{"compound": "Rb2Pt(CN)6", "space_group": "P-31m", "method": "ML-r2SCAN meta-GGA", "vibrational free energy (600 K) [meV/atom]": -60}
{"compound": "La3Mg2", "space_group": "P4/nbm", "method": "ML-r2SCAN meta-GGA", "elastic constant (C66) [GPa]": 28.6}
{"compound": "CaRhSn", "space_group": "Pmma", "method": "ML-r2SCAN meta-GGA", "width of hyperbolic range [eV]": 0.000}
{"compound": "MnCo5Ga4", "space_group": "C2/m", "method": "ML-r2SCAN meta-GGA", "interband ε2 (1.5 eV)": 21.4}